Surrogate-model predictions

We ran surrogate r2SCAN+rVV10 on Ag₂F (01-11) deposited on IrGe (001) and found that its W_sep is 1.82 J/m2. We ran surrogate r2SCAN+rVV10 on La(111) on LaInO3(010) (orthorhombic perovskite structure) (remark: this method failed a lab check: a work of adhesion's change between two substrates) and found that its W_sep is 3.94 J/m2.